Estimates, from a fitted model

# ML-estimated band gap [eV]; ML-estimated average volume per atom [Å³ per atom]; ML-estimated bulk modulus [GPa]
Ga4GeSe7 is 2.48 25.2 37
Cs2Ge0.9Si0.1S4 is 2.99 32.2 15
Al11C12N19 is 4.14 12.13 90
Mo0.13W0.87S2 is 2.09 17.74 57
Li2HfTe0.92Se0.08O6 is 4.00 10.63 130
Ho0.85Y0.15FeO3 is 2.06 11.36 190
Mo0.15W0.85S2 is 2.09 17.73 57
Ga1.8O3Y0.2 is 5.01 10.52 190